Crystal, Symmetry, Case, Theory, Remark, Result
NaBr(110) (Fm3̄m)/LaBO₃(101) (Pnma) heterointerface, -, -, ML-r2SCAN+rVV10 with HSE06 band edges, -, valence band discontinuity ΔEv (positive if higher in the film) 0.60 eV
Zr₂BeHfN, "Cm, #8", -, ML-PBEsol, -, electron-phonon resistivity at 300 K 41.5 μΩ·cm
Sr₃Li₆Si₃B₆O₂₂, "C2/c, #15", -, ML-r2SCAN, -, static εr 7.7
La3Mn2Ge3, P63/mcm, (10-10) surface, ML-r2SCAN, -, E_surf 1.01 J m-2
YVO₄(100) (I4₁/amd) on top of SiSe₂(110) (Ibam), -, -, ML-r2SCAN+rVV10, this method failed a lab check, W_sep 0.29 J m-2
"SrSn₀.₂₅Ti₀.₇₅O₃/AgTaO₃, (001) orientation, at the in-plane lattice constant of SrTiO₃", -, -, an ML model of a dielectric-dependent hybrid + spin-orbit coupling, this method failed a lab check, conduction band discontinuity ΔEc (positive if higher in the second layer) 0.07 eV
(213̄1) Zr₂TaBeB₅ surface, "P6̄2m, #189", -, ML-r2SCAN, -, E_surf 3.25 J m-2
C, P63/mmc, dilute S solute, ML-r2SCAN+rVV10, -, impurity solution energy relative to its pure element 4.54 eV
SrAgCuSiSe4, P-1, -, ML-HSE06, -, predicted bandgap energy 1.85 eV
(010) Ca₅NiPd₂Zn₂ surface, "Cmcm, #63", -, ML-RPBE, -, DFT-RPBE adsorption energy E_ads of H -0.36 eV
(0001) W₂Ga₂C surface, "P6₃/mmc, #194", -, an ML model of the study of adsorption in HSE06 (starting from r2SCAN's structures), -, ΔE_O* (HSE06) -0.59 eV
"GaAs₀.₃₇₅P₀.₆₂₅/GaAs₀.₄₃₇₅P₀.₅₆₂₅, (001) orientation, at the in-plane lattice constant of GaP", -, -, ML-HSE06 + spin-orbit coupling, this method failed a lab check, conduction band discontinuity ΔEc (positive if higher in the second layer) 0.00 eV
gold (Au), -, isolated Ti solute atom, ML-r2SCAN, -, impurity solution energy relative to its pure element -1.16 eV
"GaAs₀.₂₅Sb₀.₇₅/In₀.₃₁₂₅Al₀.₆₈₇₅As₀.₇₅P₀.₂₅, (001) orientation, at the in-plane lattice constant of InP", -, -, ML-HSE06 + spin-orbit coupling, this method failed a lab check, conduction band discontinuity ΔEc (positive if higher in the second layer) 0.11 eV
amorphous Ge₀.₆Ba₀.₄O₁.₆ gate dielectric on 4H-SiC, -, -, ML-r2SCAN with hybrid band edges, a learned potential made the glass; this method failed a lab check, CBO (insulator relative to the semiconductor) 0.24 eV
TaHf in contact with amorphous Al₂O₃, -, -, ML-r2SCAN, a learned potential made the glass, unrelaxed interfacial separation energy per unit area 3.67 J m-2
(121) Ca₈Ti₇GeTe₂₄ surface, "I4/m, #87", -, ML-r2SCAN, -, E_surf 0.29 J m-2
Cu₁₃Ge₃, "Amm2, #38", -, ML-r2SCAN, -, formation energy 0.04 eV atom⁻¹
lithium selenide (Li₂Se), "P4̄2₁c, #114", -, ML-r2SCAN and r2SCAN+rVV10, -, clamped-ion dielectric permittivity ε(∞) 4.15
interface between Mg(0001) and BaO-terminated BaZrO₃(001) (cubic perovskite structure), -, -, ML-r2SCAN+rVV10, this method failed a lab check, W_sep 0.61 J m-2
monolayer α-In2Se3 (octahedral In down) on IrTe2, -, -, ML-r2SCAN+rVV10 with HSE06 band edges, this method failed a lab check, n-type barrier height -0.16 eV
Li2B24N, P-4n2, -, ML-HSE06, -, predicted bandgap energy 0.11 eV
Al₂SnO₄, "Ama2, #40", nitrogen in an interstitial position, "an ML model of the study of a defect (r2SCAN, against HSE06's band edges)", further charges may be stable, defect formation energy at mid-gap under the most favorable growth conditions 4.19 eV
RbPdF3, P63/mmc, -, ML-r2SCAN+U+rVV10, -, CBM effective mass 4.3 m_0